Learned estimates of DFT results

Formula & Method & Remark & Density ρ [g/cm3] \\
\hline
amorphous zirconium-antimony-sulfur (49 at.% Zr, 22 at.% Sb and 29 at.% S) & ML-r²SCAN+rVV10 & a learned potential made the glass & 5.88 \\
a-Mg22.4Si18.4O59.2 & ML-r²SCAN+rVV10 & a learned potential made the glass & 2.80 \\
amorphous Zn4Sb74S22 & ML-r²SCAN+rVV10 & a learned potential made the glass & 5.49 \\
a-Zn28.2Mg14.6Ga5.8O51.5 & ML-r²SCAN+rVV10 & a learned potential made the glass & 4.71 \\
a-Si14.2Zn14.2Mg7.7Hf4.5O59.3 & ML-r²SCAN+rVV10 & a learned potential made the glass & 4.46 \\
amorphous Zr31Al30La24Ti15 oxide & ML-r²SCAN+rVV10 & a learned potential made the glass & 4.91 \\
a-Hf35.4Si3.1O30.8N30.8 & ML-r²SCAN+rVV10 & a learned potential made the glass & 9.64 \\
amorphous indium-tellurium-selenium (31 at.% In, 9 at.% Te and 60 at.% Se) & ML-r²SCAN+rVV10 & a learned potential made the glass & 5.42 \\
amorphous Si-doped La2O3 (16 cation % Si) & ML-r²SCAN+rVV10 & a learned potential made the glass & 5.85 \\
lead-tantalum-phosphorus metallic glass (60 at.% Pb, 15 at.% Ta and 25 at.% P) & ML-r²SCAN & a learned potential made the glass & 9.08 \\
amorphous H76Hf17Si7 oxide & ML-r²SCAN+rVV10 & a learned potential made the glass & 4.80 \\
amorphous Ge47In16S26Se11 & ML-r²SCAN+rVV10 & a learned potential made the glass & 4.77 \\
amorphous Fe63Ir25C12 & ML-r²SCAN & a learned potential made the glass & 11.09 \\
amorphous indium-gallium-germanium-selenium (11 at.% In, 5 at.% Ga, 12 at.% Ge and 72 at.% Se) & ML-r²SCAN+rVV10 & a learned potential made the glass & 4.63 \\
amorphous Fe83Si17 oxide & ML-r²SCAN+rVV10 & a learned potential made the glass & 4.50 \\
a-In28.7K5.5Al5.1Ga3O57.8 & ML-r²SCAN+rVV10 & a learned potential made the glass & 5.89 \\
amorphous gallium-germanium-arsenic-antimony (35 at.% Ga, 29 at.% Ge, 9 at.% As and 27 at.% Sb) & ML-r²SCAN+rVV10 & a learned potential made the glass & 5.58 \\
a-Hf22.5Zn11.6Mg4.7O61.2 & ML-r²SCAN+rVV10 & a learned potential made the glass & 8.05 \\
a-Hf19.2Y17.2Sr2.7O48.7N12.2 & ML-r²SCAN+rVV10 & a learned potential made the glass & 7.25 \\
amorphous Zr/Bi-doped TiO2 (16 cation % Zr and 4 cation % Bi) & ML-r²SCAN+rVV10 & a learned potential made the glass & 4.47 \\
amorphous Ga-doped HfO2 (17 cation % Ga) & ML-r²SCAN+rVV10 & a learned potential made the glass & 8.90 \\
nickel-aluminum-hafnium-boron metallic glass (43 at.% Ni, 30 at.% Al, 6 at.% Hf and 21 at.% B) & ML-r²SCAN & a learned potential made the glass & 6.80 \\
amorphous niobium-tellurium-sulfur (7 at.% Nb, 20 at.% Te and 73 at.% S) & ML-r²SCAN+rVV10 & a learned potential made the glass & 3.22 \\
amorphous Zn79Ca21 oxide & ML-r²SCAN+rVV10 & a learned potential made the glass & 4.89 \\
nickel-molybdenum-calcium metallic glass (47 at.% Ni, 40 at.% Mo and 13 at.% Ca) & ML-r²SCAN & a learned potential made the glass & 7.73 \\
amorphous As58Sn36Ga6 oxide & ML-r²SCAN+rVV10 & a learned potential made the glass & 4.92 \\
a-Zn32La7.6Ta4.9O55.6 & ML-r²SCAN+rVV10 & a learned potential made the glass & 6.27 \\
amorphous Sr72Ca17Ti11 oxide & ML-r²SCAN+rVV10 & a learned potential made the glass & 4.14 \\
amorphous Zr62Al38 oxide & ML-r²SCAN+rVV10 & a learned potential made the glass & 4.78 \\
amorphous tin-germanium-selenium (19 at.% Sn, 59 at.% Ge and 22 at.% Se) & ML-r²SCAN+rVV10 & a learned potential made the glass & 5.40 \\
amorphous Ga52Al30Zn13Si5 oxide & ML-r²SCAN+rVV10 & a learned potential made the glass & 4.46 \\
amorphous Zn54Si31Ge15 oxide & ML-r²SCAN+rVV10 & a learned potential made the glass & 4.15 \\